Estimates, from a fitted model

compound | ML-estimated lattice contribution to the thermal conductivity [W/mK]
ZrAuSn is 4.32
YSBi is 3.32
Pt0.99Rh0.01As2 is 19.0
Ag3As (silver arsenide) is 0.64
TbCuSn2 is 2.36
Cs3Nb2O11 is 0.93
InSe3Si is 2.01
Sr3Sn2Sb4 is 1.06
CoSi0.96Ge0.04 is 8.2
SrCuGe is 3.39
LaRuPd is 2.81
ordered SnTe0.5Se0.5 is 0.85
Zr2IrS is 5.6
La4Nb5Ni13 is 4.39
BaAg2Te2 is 0.498
Cu3SnAs7 is 3.02